Estimates for ideal, clean interfaces

estimated r2SCAN+rVV10 predicts that CsH(100) deposited on Cs2ZrCl6(100) has an ideal work of separation (W_sep) of 0.19 J m⁻².
estimated r2SCAN+rVV10 gives Ir(111) deposited on HfRu(110) an ideal work of separation (W_sep) of 5.2 J m⁻².
estimated r2SCAN+rVV10 predicts that Fd-3m LuIr2(100) on I4/m Hf5Te4(110) has an ideal work of separation (W_sep) of 2.4 J m⁻².
estimated r2SCAN+rVV10 predicts that rhombohedral InSe(0001) deposited on BeTe(110) has an ideal work of separation (W_sep) of 0.16 J m⁻².
estimated r2SCAN+rVV10 gives Al(110) deposited on AgBr(110) (remark: this method failed a lab check: work of separation) an ideal work of separation (W_sep) of 1.05 J m⁻².
estimated r2SCAN+rVV10 predicts that Pnma Ni2Si(100) on I4/mcm Nb5Si3(100) has an ideal work of separation (W_sep) of 4.32 J m⁻².
estimated r2SCAN+rVV10 gives Ir(110) deposited on Ir2Si(001) an ideal work of separation (W_sep) of 5.55 J m⁻².
estimated r2SCAN+rVV10 predicts that HoTl(110) deposited on Ba4Sb2O(101) (remark: this method failed a lab check: work of separation) has an ideal work of separation (W_sep) of 1.01 J m⁻².
estimated r2SCAN+rVV10 predicts that Co2AlSi2(11-20) deposited on Co2MnGa(110) has an ideal work of separation (W_sep) of 3.93 J m⁻².
estimated r2SCAN+rVV10 predicts that Ti2O3(11-20) deposited on KCl(100) (remark: this method failed a lab check: work of separation) has an ideal work of separation (W_sep) of 0.51 J m⁻².
estimated r2SCAN+rVV10 gives Ti3Ge(110) deposited on YRh2(100) an ideal work of separation (W_sep) of 3.69 J m⁻².
estimated r2SCAN+rVV10 gives YP(100) deposited on tetragonal MoO2(100) an ideal work of separation (W_sep) of 1.02 J m⁻².
estimated r2SCAN+rVV10 gives Cs(110) deposited on rhombohedral LaAlO3(10-14) (remark: this method failed a lab check: work of separation) an ideal work of separation (W_sep) of 0.48 J m⁻².
estimated r2SCAN+rVV10 gives Ag(110) deposited on MgBr2(0001) (remark: this method failed a lab check: work of separation) an ideal work of separation (W_sep) of 0.35 J m⁻².
estimated r2SCAN+rVV10 predicts that TiSi2(111) (Fddd) deposited on TiAl(101) has an ideal work of separation (W_sep) of 2.95 J m⁻².
estimated r2SCAN+rVV10 gives Pnma ThSe2(101) on C2/m SrBi2O4(100) an ideal work of separation (W_sep) of 0.21 J m⁻².
estimated r2SCAN+rVV10 gives P-3m1 CaZn2P2(0001) on R-3m KSmS2(0001) an ideal work of separation (W_sep) of 0.3 J m⁻².
estimated r2SCAN+rVV10 predicts that Zr2InN(10-10) deposited on In2Ge2O7(010) (remark: this method failed a lab check: work of separation) has an ideal work of separation (W_sep) of 2.18 J m⁻².
estimated r2SCAN+rVV10 gives Fm-3m SnTe(110) on Pnma SnSe(100) an ideal work of separation (W_sep) of 0.41 J m⁻².
estimated r2SCAN+rVV10 predicts that NbSb2(001) deposited on HoN(100) (remark: this method failed a lab check: work of separation) has an ideal work of separation (W_sep) of 1.93 J m⁻².
estimated r2SCAN+rVV10 predicts that HfSiO4(110) deposited on CaTe(100) has an ideal work of separation (W_sep) of 0.5 J m⁻².
estimated r2SCAN+rVV10 predicts that CoSn2(101) deposited on FeNi3(110) has an ideal work of separation (W_sep) of 3.03 J m⁻².
estimated r2SCAN+rVV10 predicts that TaB2(10-12) deposited on SnO2(100) (remark: this method failed a lab check: work of separation) has an ideal work of separation (W_sep) of 3.05 J m⁻².
estimated r2SCAN+rVV10 gives TiSb2(112) deposited on AgCoO2(0001) (remark: this method failed a lab check: work of separation) an ideal work of separation (W_sep) of 2.05 J m⁻².
estimated r2SCAN+rVV10 gives PtSe2(0001) deposited on GaS(0001) (remark: this method failed a lab check: work of separation) an ideal work of separation (W_sep) of 0.33 J m⁻².
estimated r2SCAN+rVV10 predicts that V3S(101) deposited on Ir(111) has an ideal work of separation (W_sep) of 4.78 J m⁻².
estimated r2SCAN+rVV10 predicts that Au(111) deposited on VNi3(001) has an ideal work of separation (W_sep) of 3.7 J m⁻².
estimated r2SCAN+rVV10 predicts that LaRh2(111) deposited on MnAl(001) has an ideal work of separation (W_sep) of 3.04 J m⁻².
estimated r2SCAN+rVV10 predicts that PtAl(100) deposited on Hf3Te2(001) has an ideal work of separation (W_sep) of 0.71 J m⁻².
estimated r2SCAN+rVV10 gives Ti(0001) deposited on Ir(110) an ideal work of separation (W_sep) of 6.82 J m⁻².
estimated r2SCAN+rVV10 gives LaZn(110) deposited on Ni2In3(0001) an ideal work of separation (W_sep) of 2.33 J m⁻².
estimated r2SCAN+rVV10 predicts that BiAlO3(11-20) deposited on GaSb(110) has an ideal work of separation (W_sep) of 0.97 J m⁻².